Output of a DFT surrogate for possibly hypothetical materials (not first-principles results)

With ML-r²SCAN, we obtain for monoclinic Zn3RhCa (C2/m) a DOS at the Fermi level of 0.388 per eV per atom.
With ML-r²SCAN, we obtain for monoclinic Tl4Y2La5 (P2/m) a DOS at the Fermi level of 0.80 per eV per atom.
Calculations on tetragonal AuPt2CaSi (P4mm) with ML-r²SCAN yield a DOS at the Fermi level of 0.388 per eV per atom.
Calculations on orthorhombic W2Ta3B (Cmcm) with ML-r²SCAN yield a DOS at the Fermi level of 0.484 per eV per atom.